# Approximate values from a learned model for materials that may not exist (not simulated directly)

YBaTaZnO6 in P4/nmm, #129
functional: ML-DFT (r2SCAN)
energy of formation: -3.08 eV per atom

Na2Ni(CO3)(PO4) in P1, #1
functional: ML-r2SCAN+U
energy of formation: -1.97 eV per atom